Rough figures, taken from calculations and perturbed at random

| Compound | Symmetry | Case | Method | Remark | Result |
|---|---|---|---|---|---|
| α-Al2O3 | R-3c | missing Al atom beside a Mg_Al substitution | approximate HSE06 | Mg_Al–v_Al(0) can rearrange into a lower defect; Mg_Al–v_Al can rearrange into a lower defect; the host may rearrange around v_Al(+1); v_Al can rearrange into a lower defect | fixed-charge binding energy for Mg_Al(-1) + v_Al(+1) → Mg_Al–v_Al(0) 0.23 eV |
| baddeleyite-type HfO2 | - | single Hf vacancy with Sn occupying one Hf site as its nearest neighbour | approximate HSE06 | Sn_Hf–v_Hf(-4) may not be converged; some electrons of Sn_Hf–v_Hf(-6) may be the host's own; Sn_Hf–v_Hf(-6) may not be converged; Sn_Hf–v_Hf can rearrange into a lower defect; the host may rearrange around Sn_Hf–v_Hf(-6) | position of the -4/-6 level above the VBM 5 eV |
| wurtzite GaN | - | Cd substituting for Ga as a nearest neighbour of the Cd_Ga substitutional defect | approximate HSE06 | - | binding energy (positive if they attract) (Cd_Ga(0) + Cd_Ga(+1) → Cd_Ga–Cd_Ga(+1)) 0.07 eV |
| baddeleyite (ZrO2) | - | vacancy on the O sublattice with the Ge-on-Zr substitution as its nearest neighbour | approximate HSE06 | - | complex binding energy, Ge_Zr(-2) + v_O(+2) → Ge_Zr–v_O(0) 1.94 eV |